{"formula": "CsCo6Si6N15F", "sg": "P-6, No. 174", "xc": "ML-r²SCAN", "energy of formation [eV/atom]": -0.68}
{"formula": "CaMn2O(PO4)2", "sg": "Pbcn", "xc": "ML-r2SCAN+U", "hole mass [m_e]": 2.86}
{"formula": "Y2CoAl8", "sg": "P4/mmm, No. 123", "xc": "ML-r²SCAN", "remark": "without LO-TO splitting", "top optical phonon [cm-1]": 364}
{"formula": "Mg2V2O7", "sg": "P2_1/c, No. 14", "case": "Na at the Mg position (Na(Mg)), in the growth that favours it most", "xc": "ML-r2SCAN with HSE06 band edges", "remark": "further charges may be stable", "formation energy with Fermi level in mid gap [eV]": 1.11}